Estimated by a model fitted to DFT

Within ML-estimated HSE06, a H atom at an interstitial site beside P on the Al site in corundum (Al2O3) (remark: shallow levels aren't counted) is found to have a transition level below conduction band (+1/-1) of 2.81 eV.